{"formula": "Mo1 Sn2", "sg": "Pbca", "xc": "ML-r2SCAN, quasi-harmonic to first order", "αV/3 at 300 K (r2SCAN) [ppm/K]": 9.3}
{"formula": "B8 F32 Ga7 Ru1", "sg": "P1", "xc": "ML-r2SCANh", "remark": "without LO-TO splitting", "highest-frequency Γ mode without LO–TO splitting [cm^-1]": 1360}
{"formula": "non-crystalline Al0.58Si0.42O0.909N0.534", "xc": "ML-r2SCAN with HSE06's shift", "remark": "a learned potential made the glass; this method failed a lab check", "predicted Tauc bandgap Eg [eV]": 5.12}
{"formula": "cubic NaF (100) grown on hexagonal NbN (10-10)", "xc": "ML-r2SCAN+rVV10", "remark": "this method failed a lab check", "work per unit area to separate the interface into two free surfaces [J m⁻²]": 0.42}
{"formula": "IrSn in contact with Ge (001)", "xc": "ML-r2SCAN with HSE06 band edges", "remark": "this method failed a lab check", "n-type barrier height [eV]": 0.67}
{"formula": "AuZn in contact with ZnSe (110)", "xc": "ML-DFT (r2SCAN)", "interfacial energy [J m⁻²]": 0.80}
{"formula": "BL ScHBr2", "xc": "ML-r2SCAN+rVV10", "remark": "this method failed a lab check", "energy per unit area required to separate the layers [J m⁻²]": 0.198}
{"formula": "non-crystalline Ge28Si18Te13Se41", "xc": "ML-r2SCAN with HSE06's shift", "remark": "a learned potential made the glass; this method failed a lab check", "predicted Tauc bandgap Eg [eV]": 1.11}